Machine-learning estimates, not calculations

## Cmcm Pd$_{3}$Te$_{2}$(110)/Pm-3m PrHg(100) interface
estimated r²SCAN+rVV10 results
interfacial work of separation: 3.08 J/m2

## Pm-3n V$_{3}$Sn(100)/Ama2 Sr$_{2}$GeSe$_{4}$(010) interface
estimated r²SCAN+rVV10 results
remark: this method failed a lab check: work of separation
interfacial work of separation: 1.6 J/m2

## P42/mnm MgF2(101) on P63/mmc GaS(0001)
estimated r²SCAN+rVV10 results
interfacial work of separation: 0.22 J/m2

## P6$_{3}$/mcm Sc$_{5}$Si$_{3}$(10-10)/I4mm BaSrTi$_{2}$O$_{6}$(100) [perovskite (110)] interface
estimated r²SCAN+rVV10 results
remark: this method failed a lab check: work of separation
interfacial work of separation: 2.55 J/m2

## P-6m2 MoC(10-10)/R-3m RbTbS$_{2}$(10-14) interface
estimated r²SCAN+rVV10 results
remark: this method failed a lab check: work of separation
interfacial work of separation: 0.96 J/m2

## Au(001) on a litharge-type SnO(001) substrate
estimated r²SCAN+rVV10 results
remark: this method failed a lab check: a work of adhesion's change between two substrates
interfacial work of separation: 1.28 J/m2

## Fm-3m Co2FeAl(111) on P21/m Nb2Se3(10-1)
estimated r²SCAN+rVV10 results
interfacial work of separation: 1.74 J/m2

## Pm-3m LuMg(110) on P-31m Ta2N(10-10)
estimated r²SCAN+rVV10 results
interfacial work of separation: 3.37 J/m2